Calculated results with some random noise added

{"formula": "monoclinic ZrO2", "sg": "P21/c", "case": "La on Zr's site next to a vacancy of O", "xc": "approximate HSE06", "E_C − ε(-1/-2) [eV]": 0.04}
{"formula": "zinc-blende ZnS", "case": "S monovacancy immediately neighbouring the S monovacancy", "xc": "approximate HSE06", "depth of the +4/+2 level below the CBM [eV]": 2.83}
{"formula": "α-GaN", "case": "single Si atom replacing Ga in the first coordination shell of a single Ca atom replacing Ga", "xc": "approximate HSE06", "distance of the +1/0 level below the conduction band [eV]": 3.41}
{"formula": "baddeleyite-type HfO2", "case": "extra, interstitial N atom", "xc": "approximate HSE06", "remark": "N_i can rearrange into a lower defect", "transition level below conduction band (+3/+2) [eV]": 5.01}